Machine-learning estimates, not calculations

We ran estimated r²SCAN+rVV10 on Rb2PtCl6 (100) [Fm-3m] covered by ZnP2 (001) [P4_32_12] and found that its work of separation W_sep is 0.34 J/m2. When Ag (111) [Fm-3m] covered by YPt3 (111) [Pm-3m] is calculated with estimated r²SCAN+rVV10, the work of separation W_sep is 2.74 J/m2. We ran estimated r²SCAN+rVV10 on Sb2Se3 (101) [Pnma] covered by BaTiO3 (100) [Amm2] and found that its work of separation W_sep is 0.49 J/m2. We ran estimated r²SCAN+rVV10 on SrMoO3 (110) covered by Cr (110) (remark: this method has passed no lab check, and failed one on pairs that react) and found that its work of separation W_sep is 2.84 J/m2.